Machine-learning estimates, not calculations

At the estimated r2SCAN+rVV10 level, tetragonal NbPd3 (001)/tetragonal Cr5B3 (101) shows an interfacial work of separation of 5.42 J/m2.

According to estimated r2SCAN+rVV10, Ca-terminated CaSnO3 (010) with a W (110) overlayer (remark: this method failed a lab check: a work of adhesion's change between two substrates) has an interfacial work of separation of 1.61 J/m2.